Machine-learning estimates, not calculations

orthorhombic BaMgF4(010)/rhombohedral InSe(0001) junction; estimated r2SCAN+rVV10; work of separation 0.22 J/m²